A fitted model's guesses (not first-principles results).

ML-r2SCAN run on AcO4RbSi [P21/m] finished: predicted band gap = 5.0 eV
ML-r2SCAN run on PSc3Se3 [P63/m] finished: predicted band gap = 0.3 eV
ML-r2SCAN run on HfPd14Rh [P4/mmm] finished: predicted band gap = 0.0 eV
ML-r2SCAN+rVV10 run on Zn2Nb2Se5 [P3] finished: predicted band gap = 0.0 eV
ML-r2SCAN run on Cr4NaO8 [I4/m] finished: predicted band gap = 0.0 eV
ML-r2SCAN+rVV10 run on ZnCdIn4Te2As4 [C2/c] finished: predicted band gap = 0.3 eV
ML-r2SCAN run on H7IP10 [P-62m] finished: predicted band gap = 2.6 eV
ML-r2SCAN run on BaMgS8Sc5 [P222] finished: predicted band gap = 0.0 eV